Estimates, from a fitted model

# ML-estimated enthalpy of formation ΔH_f [eV/atom]; ML-estimated atomic volume Ω [Å³ per atom]; ML-estimated bulk modulus B [GPa]
ZnSAg8O8, -0.69 14.6 75
ZnSb2 (space group Pa-3), -0.11 29 46.4
Sn₆Se, -0.15 28 45.5
Mo₃Bi, 0.19 17.3 186
La₅As₃, -1.3 29 65
Sr2IrMoO6, -2.3 12.5 168
Gd₃Te₄, -1.6 31 53
Ce3Hf2Al8Te3C14, -0.47 14.8 110
K₂Sb₂SeO₆, -1.6 16.8 48.1
Sc₁₀CaGe₉, -0.9 19.9 90
CrAlO₃, -2.9 9.0 238
Ag₁.₅₁Cs₁.₄₉TbCl₆, -2.0 30 22.1
Ca13Si14, -0.52 24 57
Mg0.92Al0.74Ga1.26O4, -2.9 9.9 188
Nb₃P, -0.69 16.3 209
Al0.95In0.05N, -1.6 10.7 202